Within ML-DFT (r2SCAN), Al1 C1 Ca1 Sc2 (P4/mmm, no. 123) is found to have a shear modulus of 53 GPa.

Ag2 F1 Zr4 (P4/n, no. 85) was studied in ML-DFT (r2SCAN), where its shear modulus equals 40.2 GPa.

Ba2 Ca1 Ga4 Ge2 Ir9 (P1, no. 1) was studied in ML-DFT (r2SCAN), where its shear modulus equals 58 GPa.

Within ML-DFT (r2SCAN), kappa-Hf<sub>9</sub>Mo<sub>4</sub>Ni is found to have a shear modulus of 55 GPa.